{"compound": "In0.3125Ga0.6875As0.25Sb0.75/InAs0.125P0.875 on In0.8125Ga0.1875P(001)", "method": "ML-HSE06+SOC", "remark": "this method failed a lab check", "electron barrier from the first layer into the second [eV]": -0.28}
{"compound": "Si₀.₈₄₃₇₅Ge₀.₁₅₆₂₅/Si₀.₂₁₈₇₅Ge₀.₇₅Sn₀.₀₃₁₂₅ heterostructure (substrate: Si₀.₅₉₃₇₅Ge₀.₄₀₆₂₅(001))", "method": "ML-HSE06+SOC", "remark": "this method failed a lab check", "electron barrier from the first layer into the second [eV]": 0.40}
{"compound": "GaSb/AlAs₀.₅₆₂₅Sb₀.₄₃₇₅ heterostructure (substrate: GaAs(001))", "method": "ML-HSE06+SOC", "remark": "this method failed a lab check", "electron barrier from the first layer into the second [eV]": -0.17}
{"compound": "CdTe/Cd₀.₃₁₂₅Mg₀.₆₈₇₅Se heterostructure (substrate: InAs(001))", "method": "ML-HSE06+SOC", "remark": "this method failed a lab check", "electron barrier from the first layer into the second [eV]": -0.01}
{"compound": "In₀.₁₈₇₅Al₀.₁₂₅Ga₀.₆₈₇₅As₀.₆₂₅P₀.₃₇₅/GaP heterostructure (substrate: GaAs(110))", "method": "ML-HSE06+SOC", "remark": "this method failed a lab check", "electron barrier from the first layer into the second [eV]": -0.02}
{"compound": "Hg₀.₁₈₇₅Cd₀.₈₁₂₅Se/GaAs₀.₀₆₂₅Sb₀.₉₃₇₅ heterostructure (substrate: InP₀.₅Sb₀.₅(001))", "method": "ML-HSE06+SOC", "remark": "this method failed a lab check", "electron barrier from the first layer into the second [eV]": 0.61}
{"compound": "In₀.₀₆₂₅Al₀.₄₃₇₅Ga₀.₅N/Al₀.₃₁₂₅Ga₀.₆₈₇₅N heterostructure (substrate: AlN(10−10))", "method": "ML-HSE06+SOC", "remark": "this method failed a lab check", "electron barrier from the first layer into the second [eV]": 0.09}
{"compound": "In₀.₉₃₇₅Ga₀.₀₆₂₅As/InP heterostructure (substrate: GaAs(001))", "method": "ML-HSE06+SOC", "remark": "this method failed a lab check", "electron barrier from the first layer into the second [eV]": 0.47}
{"compound": "Al₀.₂₅Ga₀.₇₅P/In₀.₀₆₂₅Al₀.₉₃₇₅Sb heterostructure (substrate: InAs₀.₁₂₅P₀.₈₇₅(001))", "method": "ML-HSE06+SOC", "remark": "this method failed a lab check", "electron barrier from the first layer into the second [eV]": 0.58}
{"compound": "In₀.₇₅Ga₀.₂₅As₀.₄₃₇₅P₀.₅₆₂₅/In₀.₆₈₇₅Al₀.₁₂₅Ga₀.₁₈₇₅As₀.₁₈₇₅P₀.₈₁₂₅ heterostructure (substrate: InP(110))", "method": "ML-HSE06+SOC", "remark": "this method failed a lab check", "electron barrier from the first layer into the second [eV]": 0.19}
{"compound": "In₀.₄₃₇₅Ga₀.₅₆₂₅As/Al₀.₈₇₅Ga₀.₁₂₅As heterostructure (substrate: InP(001))", "method": "ML-HSE06+SOC", "remark": "this method failed a lab check", "electron barrier from the first layer into the second [eV]": 0.63}
{"compound": "GaAs/Al0.25Ga0.75As on InP(001)", "method": "ML-HSE06+SOC", "remark": "this method failed a lab check", "electron barrier from the first layer into the second [eV]": 0.20}
{"compound": "ZnTe/Al₀.₃₇₅Ga₀.₆₂₅As₀.₇₅Sb₀.₂₅ heterostructure (substrate: In₀.₈₇₅Al₀.₁₂₅P(001))", "method": "ML-HSE06+SOC", "remark": "this method failed a lab check", "electron barrier from the first layer into the second [eV]": -0.68}
{"compound": "InAs/Zn₀.₁₈₇₅Mg₀.₈₁₂₅S₀.₆₂₅Te₀.₃₇₅ heterostructure (substrate: InP(001))", "method": "ML-HSE06+SOC", "remark": "this method failed a lab check", "electron barrier from the first layer into the second [eV]": 1.33}
{"compound": "GaP/InP heterostructure (substrate: GaAs(001))", "method": "ML-HSE06+SOC", "remark": "this method failed a lab check", "electron barrier from the first layer into the second [eV]": -0.19}
{"compound": "In₀.₁₂₅Al₀.₆₈₇₅Ga₀.₁₈₇₅N/AlN heterostructure (substrate: ZnO(0001))", "method": "ML-HSE06+SOC", "remark": "this method failed a lab check", "electron barrier from the first layer into the second [eV]": 0.92}
{"compound": "In0.1875Al0.375Ga0.4375As/GaAs on In0.0625Al0.9375As(001)", "method": "ML-HSE06+SOC", "remark": "this method failed a lab check", "electron barrier from the first layer into the second [eV]": -0.20}
{"compound": "Cd₀.₉₃₇₅Mg₀.₀₆₂₅S/Zn₀.₁₂₅Cd₀.₈₁₂₅Mg₀.₀₆₂₅Se heterostructure (substrate: ZnTe(110))", "method": "ML-HSE06+SOC", "remark": "this method failed a lab check", "electron barrier from the first layer into the second [eV]": 0.02}
{"compound": "AlAs₀.₅P₀.₅/In₀.₁₂₅Al₀.₂₅Ga₀.₆₂₅As₀.₃₁₂₅P₀.₆₈₇₅ heterostructure (substrate: GaAs(001))", "method": "ML-HSE06+SOC", "remark": "this method failed a lab check", "electron barrier from the first layer into the second [eV]": 0.34}
{"compound": "Ge/Si0.40625Ge0.59375 on Ge0.9375Sn0.0625(001)", "method": "ML-HSE06+SOC", "remark": "this method failed a lab check", "electron barrier from the first layer into the second [eV]": -0.24}
{"compound": "In0.625Al0.375P/Al0.375In0.625As on GaAs(001)", "method": "ML-HSE06+SOC", "remark": "this method failed a lab check", "electron barrier from the first layer into the second [eV]": -0.36}
{"compound": "In0.0625Ga0.9375P/GaP on GaAs(001)", "method": "ML-HSE06+SOC", "remark": "this method failed a lab check", "electron barrier from the first layer into the second [eV]": -0.05}
{"compound": "In0.125Ga0.875As0.875P0.125/Al0.0625Ga0.9375As on AlAs(001)", "method": "ML-HSE06+SOC", "remark": "this method failed a lab check", "electron barrier from the first layer into the second [eV]": 0.10}
{"compound": "Si₀.₉₀₆₂₅Ge₀.₀₉₃₇₅/Si₀.₂₁₈₇₅Ge₀.₇₈₁₂₅ heterostructure (substrate: GaAs(110))", "method": "ML-HSE06+SOC", "remark": "this method failed a lab check", "electron barrier from the first layer into the second [eV]": 0.41}
{"compound": "ZnSe₀.₈₇₅Te₀.₁₂₅/In₀.₈₁₂₅Ga₀.₁₈₇₅P heterostructure (substrate: InAs₀.₇₁Sb₀.₂₉(110))", "method": "ML-HSE06+SOC", "remark": "this method failed a lab check", "electron barrier from the first layer into the second [eV]": -0.22}
{"compound": "Al0.5625Ga0.4375Sb/InAs on In0.6Ga0.4As(001)", "method": "ML-HSE06+SOC", "remark": "this method failed a lab check", "electron barrier from the first layer into the second [eV]": -1.12}
{"compound": "CdS₀.₁₈₇₅Se₀.₈₁₂₅/In₀.₈₇₅Al₀.₁₂₅P heterostructure (substrate: GaSb(110))", "method": "ML-HSE06+SOC", "remark": "this method failed a lab check", "electron barrier from the first layer into the second [eV]": 0.10}
{"compound": "Al₀.₆₈₇₅Ga₀.₃₁₂₅P/AlSb heterostructure (substrate: InP(001))", "method": "ML-HSE06+SOC", "remark": "this method failed a lab check", "electron barrier from the first layer into the second [eV]": 0.54}
{"compound": "In₀.₉₃₇₅Al₀.₀₆₂₅P/AlAs₀.₇₅Sb₀.₂₅ heterostructure (substrate: GaAs(110))", "method": "ML-HSE06+SOC", "remark": "this method failed a lab check", "electron barrier from the first layer into the second [eV]": 0.05}
{"compound": "AlAs0.875P0.125/AlP on AlAs0.125P0.875(001)", "method": "ML-HSE06+SOC", "remark": "this method failed a lab check", "electron barrier from the first layer into the second [eV]": -0.15}
{"compound": "Hg0.6875Zn0.3125S0.1875Se0.8125/Hg0.1875Cd0.8125Se on GaSb(001)", "method": "ML-HSE06+SOC", "remark": "this method failed a lab check", "electron barrier from the first layer into the second [eV]": 0.41}
{"compound": "MgS₀.₄₃₇₅Se₀.₅₆₂₅/Cd₀.₃₁₂₅Mg₀.₆₈₇₅S₀.₆₂₅Se₀.₃₇₅ heterostructure (substrate: InAs(001))", "method": "ML-HSE06+SOC", "remark": "this method failed a lab check", "electron barrier from the first layer into the second [eV]": -0.49}